Formula; Symmetry; Theory; Electronic permittivity
PtTeI2; P-1, no. 2; ML-r2SCAN and r2SCAN+rVV10; 14.6